Estimated by a model fitted to DFT

When R-3m Ba3Nb2O8(0001) on R-3m GaGeTe(0001) is calculated with surrogate r²SCAN+rVV10, the work of separation is 0.26 J/m².
When Ti3InN(100) (Pm-3m)/Pt2Si(100) (I4/mmm) is calculated with surrogate r²SCAN+rVV10, the work of separation is 3.4 J/m².